# Values estimated by a neural network for real and hypothetical materials

ML-DFT (r2SCAN) run on rhombohedral Sr4CdO5 (R-3m) finished: effective mass of holes = 2.71 mₑ